Rough figures, taken from calculations and perturbed at random

α-Al2O3 [R-3c], F on O's site next to a vacancy of Al
functional: approximate HSE06
remark: the host may rearrange around F_O–v_Al(+2); the host may rearrange around F_O–v_Al(+1)
(2+/+) level relative to the valence band maximum: 1.23 eV

hafnium zirconate (HfZrO$_{4}$) [Pc, no. 7], lanthanum–aluminum defect pair (La$_{\mathrm{Hf}}$–Al$_{\mathrm{Hf}}$), ordered alloy
functional: approximate HSE06
remark: the host may rearrange around Al_Hf–La_Hf(0)
(0/2-) level relative to the valence band maximum: 1.13 eV

wurtzite GaN [P63mc], Cd on Ga's site next to Fe on Ga's site
functional: approximate HSE06
acceptor ionization energy (0/-): 0.19 eV